These calculated values have been blurred a little, so none is exact.

When Si on Al's site next to Si on Al's site in zinc-blende AlAs (F-43m) is treated with approximate r²SCAN, the metastable transition level above valence band (+1/0) is 1.4 eV.
As for N on O's site next to Na on Zn's site in wurtzite ZnO (P63mc), the metastable transition level above valence band (+1/0) with approximate HSE comes out at about 0.83 eV.
For the metastable transition level above valence band (+4/+3) for N on O's site in monoclinic ZrO2 (P21/c), the approximate HSE value is 1.3 eV.
If approximate r²SCAN is used for a complex of carbon replacing oxygen and fluorine replacing oxygen in sapphire (Al2O3), the resulting metastable transition level above valence band (-2/-3) is 5.98 eV.
Our approximate r²SCAN estimate of the metastable transition level above valence band (+4/+3) for an oxygen divacancy in theta-Al2O3 (remark: v_O–v_O(+4) has rearranged away from the named sites; v_O–v_O(+4) may not be converged) is 1.87 eV.
Based on approximate HSE, the metastable transition level above valence band (-2/-3) for a complex of carbon replacing oxygen and lanthanum replacing zirconium in ordered Hf0.5Zr0.5O2 (Pc, alloy with ordered site occupancy) is estimated at 3.65 eV.
For a complex of carbon replacing oxygen and zirconium replacing indium in c-In2O3, approximate r²SCAN gives the metastable transition level above valence band (+1/0) as 0.86 eV.
The approximate r²SCAN functional places the metastable transition level above valence band (-1/-2) for a complex of carbon replacing aluminum and hafnium replacing aluminum in α-Al2O3 (R-3c) (remark: C_Al–Hf_Al(-2) has rearranged away from the named sites) at 5.29 eV.
The table lists the approximate HSE metastable transition level above valence band (+6/+5) for a complex of nitrogen replacing oxygen and yttrium replacing titanium in anatase (TiO2) (remark: N_O–Y_Ti(+6) may not be converged; the host may rearrange around N_O–Y_Ti(+6)) as 1.68 eV.
Entry for S on O's site next to Sr on Hf's site in monoclinic HfO2 (P21/c): approximate r²SCAN metastable transition level above valence band (+3/+2) = 0.06 eV.
Approximate r²SCAN metastable transition level above valence band (+3/+2) for a complex of fluorine replacing oxygen and nitrogen replacing oxygen in monoclinic ZrO2: about 1.17 eV.
When Ge on La's site in hexagonal La2O3 (P-3m1) is treated with approximate r²SCAN, the metastable transition level above valence band (0/-1) is 2.65 eV.
Property: metastable transition level above valence band (+5/+4); system: S on O's site next to interstitial Li in monoclinic HfO2 (P21/c) (remark: S_O–Li_i(+5) may not be converged; a level of S_O–Li_i may be missing); approximate r²SCAN value: 0.97 eV.
With approximate HSE, the metastable transition level above valence band (-3/-4) for a complex of strontium replacing zirconium and strontium replacing zirconium in baddeleyite (ZrO2) is 1.73 eV.
The table lists the approximate HSE metastable transition level above valence band (+1/0) for C on O's site next to Si on Hf's site in HfZrO4 (Pc, an ordered alloy) as about 4.1 eV.
For reference, the approximate HSE metastable transition level above valence band (+1/0) for Ga on Hf's site next to a vacancy of O in HfZrO4 (Pc, an ordered alloy) is about 3.9 eV.
In the case of S on O's site next to Ta on Hf's site in monoclinic HfO2 (P21/c) (remark: a level of S_O–Ta_Hf may be missing), the metastable transition level above valence band (+4/+3) from approximate r²SCAN is 0.15 eV.
The entry for a complex of strontium replacing hafnium and tantalum replacing hafnium in ordered Hf0.5Zr0.5O2 (Pc, alloy with ordered site occupancy) records the approximate r²SCAN metastable transition level above valence band (0/-1) as -0.17 eV.
